ML estimates for materials that may not exist (not simulated directly):

At the ML-DFT (r2SCAN) level, ordered CaIr₂Sn₀.₅Ge₁.₅ (space group P-4m2) shows an interband ε2 (0.5 eV) of 55.

According to ML-DFT (r2SCAN), La₄Ni₃V₅ (space group C2/m) has an elastic constant (C11) of 100 GPa.